Machine-learning estimates, not calculations

{"formula": "wurtzite GaN", "sg": "P63mc", "case": "substitutional Zn on the Ga site as a nearest neighbour of Nb at a site normally held by Ga", "xc": "ML-HSE06", "pair binding energy at total charge 0 [eV]": 0.66}
{"formula": "zinc-blende GaAs", "sg": "F-43m", "case": "Be on Ga's site next to F on As's site", "xc": "surrogate HSE06", "binding energy associated with Be_Ga(-1) + F_As(0) → Be_Ga–F_As(-1) [eV]": 0.52}
{"formula": "monoclinic HfO2", "case": "Fe occupying one Hf site in the first coordination shell of one Y atom in place of a host Hf atom", "xc": "surrogate HSE06", "energy released by the reaction Fe_Hf(0) + Y_Hf(-1) → Fe_Hf–Y_Hf(-1) [eV]": 0.27}
{"formula": "crystalline InGaZnO4, with Ga and Zn ordered in rows", "case": "nearest-neighbor pair of substitutional K on the In sublattice and a Ca_Ga substitution", "xc": "estimated HSE06", "charge-conserving binding energy for Ca_Ga(-1) + K_In(-1) → Ca_Ga–K_In(-2) [eV]": -0.15}
{"formula": "B1 MgO", "case": "B at a Mg site next to interstitial N", "xc": "surrogate HSE06", "energy gain upon B_Mg(+1) + N_i(0) → B_Mg–N_i(+1) [eV]": 1.77}
{"formula": "α-quartz SiO2", "sg": "P3221", "case": "sodium at a silicon site beside arsenic on the oxygen site", "xc": "ML-predicted HSE06", "binding energy (positive if they attract) (between neutral defects) [eV]": 7.35}
{"formula": "zincite (ZnO)", "case": "one La atom in place of a host Zn atom as a nearest neighbour of an interstitial Co atom", "xc": "ML-predicted HSE06", "charge-conserving binding energy for La_Zn(+1) + Co_i(+1) → La_Zn–Co_i(+2) [eV]": -0.5}
{"formula": "diamond", "case": "Sn_C-Ti_C complex", "xc": "estimated HSE06", "binding energy (positive if they attract) (Sn_C(0) + Ti_C(+1) + h⁺ → Sn_C–Ti_C(+2)) [eV]": 1.85}